Estimated by a model fitted to DFT

{"formula": "Pnnm Pd2B(101) on P4/mmm NbIr(100)", "xc": "surrogate r²SCAN+rVV10", "work of separation [J/m²]": 4.25}
{"formula": "Pm-3m LaCd(100) on Fm-3m DyH2(110)", "xc": "surrogate r²SCAN+rVV10", "work of separation [J/m²]": 1.43}
{"formula": "rutile-type RuO₂(110) on matlockite-type NdOCl(001)", "xc": "surrogate r²SCAN+rVV10", "remark": "this method failed a lab check: work of separation", "work of separation [J/m²]": 0.79}
{"formula": "orthorhombic CuTe(001) on cubic Cu₃TaSe₄(100)", "xc": "surrogate r²SCAN+rVV10", "remark": "this method failed a lab check: work of separation", "work of separation [J/m²]": 0.49}